These calculated values have been blurred a little, so none is exact

Compound, Symmetry, Case, Functional, Remark, Result
baddeleyite-type HfO2, -, indium-silicon pair (In_Hf–Si_Hf), approximate DFT-HSE06, some electrons of In_Hf–Si_Hf(-2) may be the host's own, "E_b (In_Hf⁻ + Si_Hf⁻ → (In_Hf–Si_Hf)²⁻, isolated defects minus complex) 0.78 eV"
4H-SiC, -, nitrogen-oxygen pair (N_C–O_i), approximate DFT-HSE06, -, "E_b (neutral defects, isolated defects minus complex) 0.47 eV"
monoclinic ZrO2, #14, titanium-vacancy pair (Ti_Zr–Va_O), approximate DFT-HSE06, -, "E_b (Ti_Zr⁰ + Va_O⁺ → (Ti_Zr–Va_O)⁺, isolated defects minus complex) 1.08 eV"